Estimates for ideal, clean interfaces

| formula | theory | remark | W_sep [J m⁻²] |
|---|---|---|---|
| Pd(110) [Fm-3m] on a Sr(10-10) [P63/mmc] substrate | estimated r2SCAN+rVV10 | - | 3.39 |
| WB(001) [I41/amd] on a Sr4As2O(001) [I4/mmm] substrate | estimated r2SCAN+rVV10 | this method failed a lab check: work of separation | 1.08 |
| Fddd TiSi2(010) on Pnma TlAgTe(001) | estimated r2SCAN+rVV10 | this method failed a lab check: work of separation | 1.43 |
| TiN(001) on top of baddeleyite-type ZrO2(001) | estimated r2SCAN+rVV10 | this method failed a lab check: a work of adhesion's change between two substrates | 1.09 |
| Au(100) [Fm-3m] on a LaPb3(110) [Pm-3m] substrate | estimated r2SCAN+rVV10 | - | 2.01 |
| Tm(10-11) [P63/mmc] on a HgPo(110) [Fm-3m] substrate | estimated r2SCAN+rVV10 | - | 2.79 |
| NiSb(10-10) [P63/mmc] on a NbPd3(001) [I4/mmm] substrate | estimated r2SCAN+rVV10 | - | 2.69 |
| LaRh(010) [Cmcm] on a SrCaGe(001) [Pnma] substrate | estimated r2SCAN+rVV10 | this method failed a lab check: work of separation | 1.13 |
| Rh2P(100) [Fm-3m] on a NbGa3(101) [I4/mmm] substrate | estimated r2SCAN+rVV10 | - | 4.32 |
| W5Si3(100) [I4/mcm] on a LaPb3(100) [Pm-3m] substrate | estimated r2SCAN+rVV10 | - | 2.14 |
| Er(10-11) [P63/mmc] on an Al(110) [Fm-3m] substrate | estimated r2SCAN+rVV10 | - | 2.64 |
| Bi2Ru2O7(110) [Fd-3m] on a CdS(110) [F-43m] substrate | estimated r2SCAN+rVV10 | this method failed a lab check: work of separation | 0.99 |